Estimated by a model fitted to DFT

According to surrogate HSE06, Ti on Ga's site next to Zn on Ga's site in wurtzite GaN has a binding energy associated with Ti_Ga(+1) + Zn_Ga(-1) → Ti_Ga–Zn_Ga(0) of 0.62 eV. According to ML-HSE06, Ag in place of one Si atom next to Sb in place of one Si atom in SiGe, ordered as zinc blende (the real alloy is random) (remark: shallow levels aren't counted) has a 0/-1 charge-state transition energy above the VBM of 0.56 eV. According to ML-HSE06, Ru migration by the interstitial mechanism in ZnO in P63mc (wurtzite, charge +3) has a migration barrier of 1.44 eV. According to surrogate HSE06, a Li_i interstitial beside W on the Hf site in monoclinic HfO2 in P21/c (remark: shallow levels aren't counted) has a transition level for 0/-2 relative to the VBM of 5.14 eV. According to ML-predicted HSE06, the 1NN complex of Be substituting for In with a single Ti atom replacing In in bixbyite In2O3 has an association energy for Be_In(+1) + Ti_In(+1) → Be_In–Ti_In(+2) of -0.02 eV. At the ML-estimated r2SCAN level, Zn on interstitial sites in charge state 0 in monoclinic ZrO2 shows a migration energy of 2 eV. According to ML-HSE06, the Te_Si substitutional defect and Bi substituting for Si on neighbouring sites in 4H-SiC in P63mc has a binding energy of the complex formed via Bi_Si(-1) + Te_Si(0) → Bi_Si–Te_Si(-1) of 0.32 eV. According to ML-estimated HSE06, a sodium atom occupying a silicon site next to tantalum in place of one silicon atom in beta-Si3N4 has a pair binding energy at total charge -2 of 2.07 eV. At the ML-predicted HSE06 level, P on the Al site beside N replacing an O atom in alpha-Al2O3 in R-3c (remark: shallow levels aren't counted) shows a transition level for +5/+3 relative to the VBM of 0.42 eV. According to ML-predicted HSE06, S substituting for Si with the B_Si substitutional defect as its nearest neighbour in diamond cubic Si (remark: shallow levels aren't counted) has an energy of the +1/0 transition above the valence band top of 0.84 eV. According to ML-predicted HSE06, a single C atom replacing N and the C-on-Al substitution side by side in wurtzite AlN has a E_B (neutral) of 5 eV. At the ML-predicted HSE06 level, O on N's site next to W on B's site in cubic BN shows a fixed-charge binding energy for O_N(0) + W_B(-1) → O_N–W_B(-1) of 2.94 eV.